Neural-network predictions for materials that may not exist (not calculations):

ML-r2SCAN+rVV10 run on amorphous Sn0.58In0.25Al0.17Ox (remark: a learned potential made the glass) finished: energy of formation = -2.0 eV atom⁻¹
ML-DFT-HSE06 run on CaBr2·6H2O [P321] finished: optical permittivity ε_opt = 2.5
ML-r2SCAN+rVV10 run on Fm-3m Al(110) on P-3m1 La2O2S(0001) (remark: this method failed a lab check) finished: ideal work of separation = 1.1 J/m2
ML-r2SCAN+rVV10 with HSE06 band edges run on TbAs(100) contact to AlSb(110) (remark: this method failed a lab check; 4f levels left out) finished: n-type barrier height = 1.1 eV
ML-r2SCAN with HSE06 band edges run on HfNi2Si2 on c-BN(001) (remark: this method failed a lab check) finished: n-type barrier height = 2.9 eV
ML-r2SCAN+D4 run on magnesium monoxide (MgO) [Pnma], (0 0 1) facet finished: ionization potential = 5.8 eV
ML-r2SCAN+rVV10 run on Ca5As4P6H20O40 [P-1], (1-10) surface finished: surface energy γ = 0.5 J/m2
ML-DFT-r2SCAN run on Na2LiIrO4 (1 1 0) surface [P2/m] finished: surface energy γ = 0.9 J/m2
ML-RPBE run on CaGa2Co7PdPt3 [P-3m1], (10-11) surface finished: hydrogen adsorption energy calculated with the RPBE functional = -0.4 eV
an ML model of the study of a defect (r2SCAN+rVV10, against HSE06's band edges) run on BiSbTe3 [P2/m], H interstitial defect (remark: further charges may be stable) finished: defect formation energy at mid-gap under the most favorable growth conditions = 1.6 eV
ML-r2SCAN+rVV10 run on amorphous La80Hf16Zr4 oxide (remark: a learned potential made the glass) finished: density (d) = 6.7 g cm⁻³
ML-DFT-r2SCAN run on amorphous Ca58B42 oxide (remark: a learned potential made the glass) finished: ε(0) = 10
ML-DFT-r2SCAN run on Ag3Sn [P1] finished: ωp = 5.9 eV
ML-r2SCAN+rVV10 with HSE06 band edges run on Li3TaO4(001)/InGaO3(10-12) junction finished: valence-band edge of Li3TaO4 above that of InGaO3 = 0.3 eV
ML-r2SCAN+rVV10 with HSE06 band edges run on R-3m Ba3V2O8(0001) on C2/c V2S5(100) finished: valence-band edge of Ba3V2O8 above that of V2S5 = -0.1 eV
ML-DFT-r2SCAN run on Sr7Ti3Te3IrO24 [P-31c] finished: mh* = 8 mₑ